Estimates, from a fitted model

Table. ML-estimated static dielectric constant.
As2H4Pd3O10, 6.5
Ba1 F5 Sr1 Tl1, 12.3
Gd2 O9 Si1 Ti2, 24.6
Zr0.36PbTi0.64O3, 290
La1 O12 P3 Sr3, 10.1
Ge1 In12 O20, 14.7
Nd2P2H2Se4O17, 9.3
SrSc0.43In1.57PbO6 [P4mm], 22.1